formula & method & remark & formation energy E$_{f}$ [eV atom⁻¹] \\
\hline
amorphous 43.9La2O3-48.5SiO2-7.6Y2O3 (mol%) & ML-DFT (r2SCAN) & a learned potential made the glass & -3.47 \\
glassy Ge$_{16.2}$Al$_{15.4}$Sc$_{5.1}$O$_{63.2}$ & ML-DFT (r2SCAN) & a learned potential made the glass & -2.71 \\
glassy Si$_{24.2}$Al$_{13.6}$O$_{48.5}$N$_{13.7}$ & ML-DFT (r2SCAN) & a learned potential made the glass & -2.50 \\
glassy germanium-phosphorus-selenium (23 at.% Ge, 31 at.% P and 46 at.% Se) & ML-r2SCAN+D3 & a learned potential made the glass & -0.08 \\
glassy germanium-arsenic-sulfur (42 at.% Ge, 27 at.% As and 31 at.% S) & ML-r2SCAN+D3 & a learned potential made the glass & -0.04 \\
glassy Al$_{25.3}$Si$_{8.1}$Y$_{5}$O$_{61.6}$ & ML-DFT (r2SCAN) & a learned potential made the glass & -3.18 \\
glassy Sc$_{28.1}$Si$_{9.9}$O$_{62}$ & ML-DFT (r2SCAN) & a learned potential made the glass & -3.43 \\
amorphous Al54Si17Mg15Sc14 oxide & ML-DFT (r2SCAN) & a learned potential made the glass & -3.14 \\
glassy germanium-silicon-selenium-sulfur (13 at.% Ge, 11 at.% Si, 55 at.% Se and 21 at.% S) & ML-r2SCAN+D3 & a learned potential made the glass & -0.23 \\
glassy Si$_{32.3}$Mg$_{5.3}$O$_{47.4}$N$_{15}$ & ML-DFT (r2SCAN) & a learned potential made the glass & -2.39 \\
glassy Si$_{22.3}$Mg$_{11.9}$Sr$_{5.6}$O$_{56.6}$N$_{3.6}$ & ML-DFT (r2SCAN) & a learned potential made the glass & -2.87 \\
glassy (Ga$_{0.71}$Al$_{0.29}$)$_{2}$O$_{3}$ & ML-DFT (r2SCAN) & a learned potential made the glass & -2.50 \\
glassy silicon-antimony-tellurium (9 at.% Si, 21 at.% Sb and 70 at.% Te) & ML-r2SCAN+D3 & a learned potential made the glass & 0.03 \\
glassy Y$_{17.8}$Si$_{14.5}$Ti$_{4}$O$_{63.7}$ & ML-DFT (r2SCAN) & a learned potential made the glass & -3.39 \\
glassy arsenic-selenium-sulfur (15 at.% As, 71 at.% Se and 14 at.% S) & ML-r2SCAN+D3 & a learned potential made the glass & 0.06 \\
amorphous Bi28Si12Ge14Te24Se22 & ML-r2SCAN+D3 & a learned potential made the glass & -0.15 \\